formula, symmetry, system, theory, remark, result
film of trigonal MgCl2 (0001) on cubic KBr (100), -, -, ML-r2SCAN+rVV10 with HSE06 band edges, -, ΔE_v (MgCl2 relative to KBr) -2.4 eV
cubic La3Ga5O12 (lanthanum gallium garnet), Ia-3d, H at an interstitial site, "an ML model of the study of a defect (r2SCAN, against HSE06's band edges)", further charges may be stable, "defect formation energy for a midgap Fermi level, minimized over the allowed atomic chemical potentials 0.4 eV"
glassy Ga0.9Sc0.1O1.5, -, -, an ML model of a learned potential, -, density ρ 4.2 g cm⁻³
monoclinic CdSrAs2O7, P2_1/c, -, ML-DD-RSH-CAM with spin-orbit coupling, -, predicted VBM–CBM gap 7.0 eV